Learned estimates of DFT results (not simulated directly):

Ba₂Cu₂O₃ (C2/m) was studied in ML-DFT-r2SCAN, where its valence-band hole effective mass equals 7.6 m_0.
A neutral Hf-site vacancy in hafnium trialuminide (I4/mmm) (Hf-rich conditions) was studied in ML-DFT-r2SCAN, where its defect formation energy equals 2.90 eV.